Estimates from a network trained on simulations for real and hypothetical materials:

With ML-DFT (r2SCAN), we obtain for Ba$_4$SbAsO (#107) (at T = 300 K) an isotopically pure lattice thermal conductivity of 0.99 W/(m K).
With ML-r²SCAN+rVV10, we obtain for Be$_2$Zn$_3$O$_5$ (#14) (temperature: 300) a mean lattice thermal conductivity with one isotope of each element at 300 K by the Boltzmann equation in r2SCAN of 14.0 W/(m K).
Calculations on Sr2MnGaO5 (Ima2) (at 300 K) with ML-r²SCAN+U yield an isotopically pure lattice thermal conductivity of 3.3 W/(m K).
With ML-DFT (r2SCAN), we obtain for PbSiCO$_5$ (#2) (temperature: 300) a mean lattice thermal conductivity with one isotope of each element at 300 K by the Boltzmann equation in r2SCAN of 1.75 W/(m K).
Calculations on RuInBa$_2$O$_6$ (#225) with ML-DFT (r2SCAN) yield a mean lattice thermal conductivity with one isotope of each element at 300 K by the Boltzmann equation in r2SCAN of 6.8 W/(m K).
With ML-r²SCAN+rVV10, we obtain for Au$_2$RbCsCl$_8$ (#5) (at T = 300 K) an isotopically pure lattice thermal conductivity of 0.33 W/(m K).
With ML-DFT (r2SCAN), we obtain for MgLi$_2$SiS$_4$ (#7) a mean lattice thermal conductivity with one isotope of each element at 300 K by the Boltzmann equation in r2SCAN of 7.8 W/(m K).
Calculations on MoAg$_2$S$_4$ (#121) (at T = 300 K) with ML-r²SCAN+rVV10 yield an isotopically pure lattice thermal conductivity of 1.82 W/(m K).
Calculations on MgLi$_6$Br$_2$Cl$_6$ (#225) (temperature: 300) with ML-r²SCAN+rVV10 yield a mean lattice thermal conductivity with one isotope of each element at 300 K by the Boltzmann equation in r2SCAN of 1.60 W/(m K).
Calculations on ZnCeSbO (#129) (at T = 300 K) with ML-r²SCAN+U yield an isotopically pure lattice thermal conductivity of 2.80 W/(m K).
With ML-r²SCAN+rVV10, we obtain for Pb$_4$CaTe$_5$ (#87) (at T = 300 K) an isotopically pure lattice thermal conductivity of 1.25 W/(m K).
With ML-r²SCAN+rVV10, we obtain for Ga$_2$Hg$_4$Se$_6$IBr (#1) (temperature: 300) a mean lattice thermal conductivity with one isotope of each element at 300 K by the Boltzmann equation in r2SCAN of 0.42 W/(m K).
Calculations on Sc2Ge2O7 (P-1) (at 300 K) with ML-DFT (r2SCAN) yield an isotopically pure lattice thermal conductivity of 4.1 W/(m K).
With ML-r²SCAN+rVV10, we obtain for Sn2Te2HBrO9 (C2/c) a mean lattice thermal conductivity with one isotope of each element at 300 K by the Boltzmann equation in r2SCAN of 1.85 W/(m K).
With ML-DFT (r2SCAN), we obtain for HfLa$_2$N$_2$S$_2$ (#139) (at T = 300 K) an isotopically pure lattice thermal conductivity of 6.3 W/(m K).
With ML-r²SCAN+rVV10, we obtain for Sr$_{14}$PoSbMo$_2$N$_{11}$ (#2) (at T = 300 K) an isotopically pure lattice thermal conductivity of 1.37 W/(m K).
Calculations on ScSiBO$_5$ (#4) (at T = 300 K) with ML-DFT (r2SCAN) yield an isotopically pure lattice thermal conductivity of 7.9 W/(m K).
Calculations on V$_2$AgO$_4$ (#88) (at T = 300 K) with ML-r²SCAN+U yield an isotopically pure lattice thermal conductivity of 3.18 W/(m K).
With ML-DFT (r2SCAN), we obtain for Mg$_2$YGd$_2$Si$_3$O$_{11}$N (#82) (at T = 300 K) an isotopically pure lattice thermal conductivity of 3.09 W/(m K).
With ML-DFT (r2SCAN), we obtain for AlKO$_2$ (#166) (at T = 300 K) an isotopically pure lattice thermal conductivity of 17.6 W/(m K).
Calculations on Ta$_3$NaO$_8$ (#11) with ML-DFT (r2SCAN) yield a mean lattice thermal conductivity with one isotope of each element at 300 K by the Boltzmann equation in r2SCAN of 3.15 W/(m K).
With ML-r²SCAN+rVV10, we obtain for Tm$_2$Te$_3$ (#12) (temperature: 300) a mean lattice thermal conductivity with one isotope of each element at 300 K by the Boltzmann equation in r2SCAN of 2.58 W/(m K).
Calculations on AlMnY$_3$S$_7$ (#173) (at T = 300 K) with ML-DFT (r2SCAN) yield an isotopically pure lattice thermal conductivity of 1.81 W/(m K).
Calculations on Al$_2$Mg$_2$O$_5$ (#166) with ML-DFT (r2SCAN) yield a mean lattice thermal conductivity with one isotope of each element at 300 K by the Boltzmann equation in r2SCAN of 27.4 W/(m K).
With ML-DFT (r2SCAN), we obtain for HfY$_2$CaSe$_6$ (#166) (at T = 300 K) an isotopically pure lattice thermal conductivity of 2.91 W/(m K).
Calculations on ZnAgLaAs$_2$ (#10) (temperature: 300) with ML-DFT (r2SCAN) yield a mean lattice thermal conductivity with one isotope of each element at 300 K by the Boltzmann equation in r2SCAN of 1.56 W/(m K).
Calculations on K$_6$O$_9$S$_2$ (#225) (at T = 300 K) with ML-DFT (r2SCAN) yield an isotopically pure lattice thermal conductivity of 0.97 W/(m K).
With ML-r²SCAN+rVV10, we obtain for Be$_4$Sr$_7$GeAs$_7$P (#90) (at T = 300 K) an isotopically pure lattice thermal conductivity of 2.60 W/(m K).
With ML-r²SCAN+U, we obtain for RuNiF$_6$ (#148) (at T = 300 K) an isotopically pure lattice thermal conductivity of 8.6 W/(m K).
Calculations on C30H32N2 (P-1) (at 300 K) with ML-DFT (r2SCAN) yield an isotopically pure lattice thermal conductivity of 1.66 W/(m K).
With ML-r²SCAN+rVV10, we obtain for Pd$_2$BiGa$_3$Hf$_2$Se$_{12}$ (#129) (at T = 300 K) an isotopically pure lattice thermal conductivity of 1.58 W/(m K).
Calculations on Ni$_2$Mg$_6$SeS$_7$ (#115) with ML-DFT (r2SCAN) yield a mean lattice thermal conductivity with one isotope of each element at 300 K by the Boltzmann equation in r2SCAN of 12.1 W/(m K).